formula  symmetry  theory  static dielectric constant
K6Rb4Sn5O15  P21/m  ML-r²SCAN  9.7
Fr2Sr3PbO9  I-4m2  ML-r²SCAN  13.1
Sr4Nb2O9  P1  ML-r²SCAN  19.6
MnV2O2F8  P-1  ML-r²SCAN and r²SCAN+rVV10  7.2
Tl2TeI6  P21/c  ML-r²SCAN+rVV10 and HSE06  18.0
Cd3BeO4  P-43m  ML-r²SCAN and r²SCAN+rVV10  11.3
K2CuSbSe4  Fddd  ML-HSEsol  9.0
CuSi(NH3)2(OH)6  P-1  ML-r²SCAN+rVV10 and HSE06  4.98
Ge2SiO6  P-421m  ML-r²SCAN  11.2
Sc9CuNi2O18  P1  ML-r²SCAN  19.3
LiMgSb  F-43m  ML-r²SCAN  12.0
Mg4Mn9O13  R3m  ML-r²SCAN+U and HSE06  13.6
double perovskite NaGdMgWO6  -  ML-r²SCANh  16.6
Ni2Hf3O8  I4/mcm  ML-r²SCAN0  16.0
BiCrO4F  C2/m  ML-r²SCAN  19.9
K2Zn4W4SiO16F6  C2/m  ML-r²SCANh  12.4
Cs2KGaF6  P-3m1  ML-r²SCAN  6.7
La3YS6  P21/m  ML-r²SCAN and r²SCAN+rVV10  16.0
TlHgSbS3  Cmce  ML-r²SCAN and r²SCAN+rVV10  31.9
Mg18AlGa3Sb12P4  C2/c  ML-r²SCAN  22.8
KYW2O8  I-4  ML-r²SCAN  11.2
ZrNbZn3F14  Cmc21  ML-r²SCAN  8.4
Mg3V2O8  R-3m  ML-r²SCAN and r²SCAN+rVV10  8.9
SrHf4(PO4)6  R-3  ML-r²SCAN  10.5